Estimates, from a fitted model

# ML-estimated band gap [eV]; ML-estimated thermal conductivity k [W m⁻¹ K⁻¹]; ML-estimated average atomic volume [Å³/atom]; ML-estimated hardness [GPa]
In$_{0.4}$Ga$_{0.6}$CuTe$_2$: 1.15, 3.64, 27.9, 2.23
Na2NbAgS4: 2.64, 1.04, 24.8, 1.37
NaPrCdSe$_3$: 2.31, 1.07, 26.8, 1.38
BaSrSn: 0.71, 0.81, 40.7, 1.23
KScSe$_2$: 2.43, 2.75, 25.8, 1.87
KAsSnSe$_5$: 1.60, 0.72, 29.1, 0.99
CaH$_4$O$_2$Br$_2$: 6.12, 1.45, 15.29, 0.85
CaTe2Zn: 1.68, 1.20, 28.7, 1.58